Machine-learning estimates for materials that may not exist (not calculations).

With ML-DFT (r2SCAN), we obtain for MgAu2(SO4)4 (C2/m) a birefringence of 0.483. Calculations on CaGe2O5 (P-1) with ML-r2SCANh, of the electrons alone, at long wavelengths yield a birefringence of 0.054. Calculations on Ba3SrIrO6 (R-3c) with ML-PBEsol+U yield a birefringence of 0.096. Calculations on Ca3GaAs3 (P63/m) with ML-hybrid DFT (HSE06) yield a birefringence of 0.345. Calculations on Cd2SiS3O4 (P3221) with ML-hybrid DFT (HSE06) yield a birefringence of 0.081. Calculations on ZrCaNiO4 (P-42_1m) with ML-hybrid DFT (HSE06) yield a birefringence of 0.044. With ML-r2SCANh, of the electrons alone, at long wavelengths, we obtain for triclinic TaBiO4 a birefringence of 0.089. Calculations on Tl2Co3V2O8(OH)2 (C2/m) with ML-hybrid DFT (HSE06) yield a birefringence of 0.052.